Estimates, from a fitted model

Columns: ML-estimated compression modulus [GPa]; ML-estimated volume per atom [Å³]; ML-estimated formation enthalpy [eV/atom]; ML-estimated thermal conductivity [W/(m K)]; ML-estimated Debye characteristic temperature [K]
C2/c AgAuBr₄ | 18.5 28.6 -0.31 0.477 121
DyNiO₃ | 185 10.60 -2.5 3.51 454
GdTe3O9 | 79 13.48 -1.8 1.95 333
Cs₂PrAsWO₈ | 51 18.26 -2.5 1.06 255
HoSb₁₂Ru₄ | 102 23.2 -0.34 2.33 263
YPd₂ | 127 18.25 -0.8 24.0 268
Pmmn SnRh₃ | 215 15.05 -0.34 19.6 310
Sc₀.₅Zr₀.₇F₃.₃ | 58 16.67 -3.9 3.83 368
Na2RhO3 | 92 11.15 -1.4 3.91 420
La₃CeSb₃As | 67 32.3 -1.4 1.26 228
SnN | 91 15.37 0.06 32.0 348
Rb₃HSe | 15.7 33.0 -0.9 1.01 162